formula; symmetry; case; functional; remark; result
Cu5SnAs; P4/mmm, #123; -; ML-r²SCAN; -; intraband plasma frequency 6.13 eV
amorphous Sb oxynitride with 40% N; -; -; an ML model of a learned potential; -; density 5.04 g/cm^3
C11H11F5O3S; P-1; -; ML-r²SCAN+rVV10; without LO-TO splitting; highest-frequency Γ mode without LO–TO splitting 3045 1/cm
Sb3Ba in contact with HfO2; -; -; ML-r²SCAN; a learned potential made the glass; work of separation W_sep without relaxation 1.28 J/m2
Si0.63Y0.37O0.657N0.772 glass; -; -; ML-r²SCAN+rVV10; a learned potential made the glass; density 3.86 g/cm^3
GaSc2N3; I-4m2; (100) surface; ML-r²SCAN; -; VBM depth below vacuum 4.00 eV
KSr3LuO6; R-3c, #167; at 300 kelvin; ML-r²SCAN; -; isotope-pure lattice thermal conductivity (LTC) 3.7 W/mK
Cu3Al4V6O24; P1, #1; -; ML-r²SCAN+U and HSE06; -; static k value 10.4
α″-Fe8N; -; -; ML-r²SCAN; -; intraband plasma frequency 3.62 eV
YNb3O6; P-62m, #189; temperature: 300; ML-r²SCAN; -; average lattice thermal conductivity κ_L at 300 K without isotope scattering (Boltzmann transport equation, r2SCAN) 35 W/mK
Y2Zn2Co2Ag13; P-4m2; -; ML-r²SCAN+rVV10; -; predicted bandgap 0.00 eV
Zr5Mn; Pm, #6; -; ML-r²SCAN; -; predicted bandgap 0.00 eV
Ga2Ni9Ag10Bi2As; P4/mmm; -; ML-r²SCAN; -; intraband plasma frequency 4.04 eV
Bi2RhF11; R3m; -; ML-HSE06; -; predicted bandgap 1.08 eV
Zn2BeO3; Imm2, #44; oxygen-site vacancy; ML-HSE06; further charges may be stable; (+1/0) level relative to the valence band maximum 2.20 eV
66.7SiO2·19Y2O3·14.3MgO glass; -; -; ML-r²SCAN; a learned potential made the glass; ΔE_form -3.22 eV per atom